Estimates for ideal, clean interfaces

| Crystal | Functional | Remark | W_sep [J/m²] |
|---|---|---|---|
| cubic Li(110) grown on orthorhombic Ca2SiO4(100) | surrogate r2SCAN+rVV10 | this method failed a lab check: work of separation | 1.1 |